Predictions of a model fitted to DFT for materials that may not exist (not calculations):

| crystal | method | remark | formation energy per atom [eV atom⁻¹] |
|---|---|---|---|
| amorphous Nb19.8Si10.2O70 | ML-r2SCAN+rVV10 | a learned potential made the glass | -2.87 |
| amorphous Ge23As29Te48 | ML-r2SCAN+rVV10 | a learned potential made the glass | 0.08 |
| amorphous Ti–Hf–O–N (18.7 at.% Ti, 16.6 at.% Hf, 53.1 at.% O and 11.7 at.% N) | ML-r2SCAN+rVV10 | a learned potential made the glass | -3.15 |
| amorphous Ta24.7La5.4O69.9 | ML-r2SCAN+rVV10 | a learned potential made the glass | -3.18 |
| amorphous TiSi (atomic ratio Ti:Si = 24:76) | ML-r2SCAN | a learned potential made the glass | -0.03 |
| amorphous AsSeS (atomic ratio As:Se:S = 4:78:18) | ML-r2SCAN+rVV10 | a learned potential made the glass | 0.09 |
| amorphous TiSe (atomic ratio Ti:Se = 28:72) | ML-r2SCAN+rVV10 | a learned potential made the glass | -0.90 |
| amorphous SnGeSe (atomic ratio Sn:Ge:Se = 6:9:85) | ML-r2SCAN+rVV10 | a learned potential made the glass | -0.05 |
| amorphous Si23.3Al5.5Sr4.8Mg3.3O63 | ML-r2SCAN+rVV10 | a learned potential made the glass | -3.08 |
| amorphous Al15.9Zn14.6In12.4O57.1 | ML-r2SCAN+rVV10 | a learned potential made the glass | -2.26 |
| amorphous Al–Si–Y–Ba–O–N (21.5 at.% Al, 9.5 at.% Si, 6.9 at.% Y, 5.2 at.% Ba, 37.6 at.% O and 19.4 at.% N) | ML-r2SCAN+rVV10 | a learned potential made the glass | -2.60 |
| amorphous Al30.8Ca6.1Si3.6O59.5 | ML-r2SCAN+rVV10 | a learned potential made the glass | -3.23 |
| amorphous CoFeP (atomic ratio Co:Fe:P = 65:9:26) | ML-r2SCAN | a learned potential made the glass | -0.18 |
| amorphous MnGeTeSe (atomic ratio Mn:Ge:Te:Se = 11:24:30:35) | ML-r2SCAN+rVV10 | a learned potential made the glass | -0.17 |
| amorphous B68Si24Ti8 oxide | ML-r2SCAN+rVV10 | a learned potential made the glass | -2.70 |
| amorphous Si37Zr35Al28 oxide | ML-r2SCAN+rVV10 | a learned potential made the glass | -3.24 |
| amorphous In23.6Bi12.2Sn3.5O60.7 | ML-r2SCAN+rVV10 | a learned potential made the glass | -1.66 |
| amorphous Nb–Si–La–Hf–O–N (14.9 at.% Nb, 13.1 at.% Si, 5.1 at.% La, 3.3 at.% Hf, 34.9 at.% O and 28.6 at.% N) | ML-r2SCAN+rVV10 | a learned potential made the glass | -2.27 |
| amorphous Al24.2La6.5Ge4.6Zr3.1O61.5 | ML-r2SCAN+rVV10 | a learned potential made the glass | -3.18 |
| amorphous Bi29.9Zr8.4O61.7 | ML-r2SCAN+rVV10 | a learned potential made the glass | -1.89 |
| amorphous Ge13Si12Ti8.3O66.7 | ML-r2SCAN+rVV10 | a learned potential made the glass | -2.54 |
| amorphous Ge19Te48Se24S9 | ML-r2SCAN+rVV10 | a learned potential made the glass | -0.03 |
| amorphous GeSbS (atomic ratio Ge:Sb:S = 42:34:24) | ML-r2SCAN+rVV10 | a learned potential made the glass | 0.01 |
| amorphous Si18.1Nb9.5Ti4.1O68.3 | ML-r2SCAN+rVV10 | a learned potential made the glass | -2.95 |